Note: every value here is a machine-learned estimate of the named method's result; none was calculated or measured. Some random noise has been added.

The short answer is that the surrogate r2SCAN work of separation after relaxation for the Sn(100)/MoB2(10-14) (rhombohedral MoB2 structure) interface with 8.6e14 H atoms per square centimetre (remark: not checked against measurements) is 0.5 J/m².
Method: surrogate r2SCAN+rVV10; property: interfacial work of separation; structure: Al(111) in contact with VB(101) (CrB structure) across an interface containing 8.1 atoms of H per square nanometre (remark: this method has passed no lab check, and failed one on pairs that react); value: about 1.6 J/m2.
For an overlayer of In(101) on rock salt-type LiF(001) with P at 9.0 atoms per nm² at the buried interface (remark: this method failed a lab check: a work of adhesion's change between two substrates), the relaxed film-substrate work of separation at the surrogate r2SCAN+rVV10 level of theory is 0.3 J/m2.
Within the surrogate r2SCAN approximation, the relaxed work of separation (cost per unit area of detaching the film, with the impurity on the more favourable face) for TaB(111) (CrB structure) covered first with B at 13.9 atoms per nm² and then with NiAl(110) (remark: not checked against measurements) takes the value 3.0 J/m2.
Here the relaxed adhesion energy (work per area to split the interface, minimized over which surface keeps the impurity) for Cu(111) on X1 oxyorthosilicate-type La2SiO5(100) with 6.7 atoms of S per square nanometre where the two meet (remark: not checked against measurements) is given by surrogate r2SCAN as 0.6 J/m².
For the work of separation of an overlayer of Pt(001) on antifluorite-type Li2O(110) with 12.5 atoms/nm² of S at the buried interface (remark: this method failed a lab check: a work of adhesion's change between two substrates), surrogate r2SCAN+rVV10 yields 0.9 J/m².
